compound, symmetry, system, method, surface energy σ [J/m²]
Mg3Fe2Sn3P12, I41/a, (310) surface, ML-r2SCAN+rVV10, 1.1
Nb2Mg3, C2/m, (111) surface, ML-r2SCAN, 1.2
manganese gallium sulfide MnGa2S4, I-4, (102) surface plane, ML-r2SCAN+rVV10, 0.8
Sr3H5Br, Cmcm, (100) surface plane, ML-r2SCAN+rVV10, 0.6
Rb4FrTiWO3F9, Pm, (10-1) surface plane, ML-r2SCAN, 0.2
chromium iridium germanide Cr3Ir2Ge, Cmmm, (110) surface plane, ML-r2SCAN, 2.1
calcium gadolinium magnesium oxide CaGd2MgO5, Pna21, (210) surface plane, ML-r2SCAN, 1.2
Cu(BF4)F2, P21/c, (100) surface plane, ML-r2SCAN+rVV10, 0.4
sodium vanadium tungsten selenide Na5VWSe8, C2, (110) surface plane, ML-r2SCAN+rVV10, 0.3
Na2In2SiSe6, Cc, (100) surface plane, ML-r2SCAN, 0.3
Zr7ZnIn3AsN, R-3m, (0001) surface plane, ML-r2SCAN, 1.6
AgCu2InPo4, I-42m, (102) surface plane, ML-r2SCAN, 0.3
NaSr2LiP2, C2, (50-1) surface, ML-r2SCAN+rVV10, 0.8
ordered FeSb0.5As1.5, P21, (001) surface plane, ML-r2SCAN+rVV10, 1.1
TiThRu2, Pmmm, (110) surface, ML-r2SCAN, 1.6
intermetallic Fe6IrGa, R-3m, (0001) surface plane, ML-r2SCAN, 2.2
InTa3N6, Pna21, (010) surface, ML-r2SCAN, 1.4
Te2Se3Br, P-1, (02-1) surface plane, ML-r2SCAN+rVV10, 0.2
copper iron oxide CuFe3O6, R3, (11-23) surface plane, ML-r2SCAN+U, 1.3
MoPt4, Immm, (011) surface, ML-PBEsol, 2.4
intermetallic Ca28Al11, Imm2, (010) surface plane, ML-r2SCAN+rVV10, 0.7
nickel aluminum oxide NiAl5O9, Cc, (100) surface plane, ML-r2SCAN+U, 1.9
intermetallic Tm5Mg24, I-43m, (510) surface plane, ML-r2SCAN, 0.9
LiCaLa3GeS4, Cm, (40-1) surface plane, ML-r2SCAN, 0.6